Values estimated by a neural network for known or invented materials (not simulated directly):

a-TiGeNbSiOx (Ti:Ge:Nb:Si = 38:27:26:9); ML-r2SCAN meta-GGA (remark: a learned potential made the glass); static dielectric constant 14.8